These calculated values have been blurred a little, so none is exact.

The approximate DFT-HSE06 data give the binding energy (positive if they attract) (between neutral defects) for the H interstitial adjacent to the H interstitial in zinc-blende gallium arsenide as 3.17 eV.
We consider diffusion of interstitial Pd in rutile tin dioxide (P4₂/mnm, No. 136, q=+2), for which the approximate DFT-r2SCAN migration barrier (along [0 0 1]) is about 1.32 eV.
The short answer is that the approximate DFT-HSE06 transition level above valence band (0/-1) for a vacancy of Al next to a vacancy of O in θ-Al2O3 (C2/m) is about 2.0 eV.
The approximate DFT-r2SCAN number for the metastable transition level above valence band (+2/+1) of Ba on Hf's site next to C on O's site in monoclinic HfO2 (P21/c) is 2.5 eV.
The value we adopt for the approximate DFT-r2SCAN transition level above valence band (+1/-2) of substitutional N on the Se site adjacent to a vacant Zn site in zinc-blende ZnSe (remark: the host may rearrange around N_Se–v_Zn(+1); N_Se–v_Zn can rearrange into a lower defect) is 0.5 eV.
For orthorhombic Cu₂SnTe₃(010) on cubic dysprosium oxide (110) (remark: this method failed a lab check: work of separation), the work of separation at the approximate r2SCAN+rVV10 level of theory is 0.6 J/m².
Within the approximate DFT-HSE06 approximation, the segregation energy (from the interior of Al0.5Ga0.5As) for substitutional In on the Al or Ga site at the Al₀.₅Ga₀.₅As/GaAs(001) heterointerface (1.56 x 10^14 cm^-2) takes the value 0.03 eV.
For a system consisting of a vacancy of O next to interstitial H in anatase TiO2 (I41/amd) (remark: the atom fills the vacancy), the approximate DFT-HSE06 metastable transition level below conduction band (+2/+1) is about 1.1 eV.
